TaC on α-Ga2O3(0001) by ML-r²SCAN → interface energy E_int -0.54 J m-2